Estimates, from a fitted model

For each compound: ML-estimated volume per atom [Å³/atom]; ML-estimated formation enthalpy [eV/atom]
KNb2TeHO8: 14.1 -2.2
BaCu(OH)4·H2O: 9.8 -1.4
TiCaTeO6: 12.7 -2.5
P0.04SeSb1.96S2: 25 -0.26
V2CaIrO6: 11.1 -2.3
AsH4NF6: 11.0 -1.5
LuAl13: 17.7 -0.14
LaAlNi2: 18.1 -0.47
Hf5Mn3: 18.0 -0.15
CaH4C4SO4: 10.7 -1.0
HSe: 18.3 -0.03
AlHW2O8 [P-1]: 11.9 -2.3
SrBPdO4: 12.6 -2.2
CaSn2Ag2: 24 -0.31
NaHfScO4: 12.4 -3.5
Ba2SrV2S8: 25 -1.6
ErCo2Ga4 [I4/mmm]: 15.5 -0.48
Ca3Cd0.06Cu2.94P4O16: 12.1 -2.5
Sc2Al6Fe: 16.5 -0.46
GePH5C6O3 [Cc]: 12.2 -0.41
Ba6Mn4Co3Os3O24: 13.3 -2.2
LiN5C6O6Cl2 [P2_1/c]: 14.2 -0.37
Ca2.85Sr0.15Cr2Si3O12: 10.8 -3.1
La10Al5F4 [I4/mcm]: 26 -1.5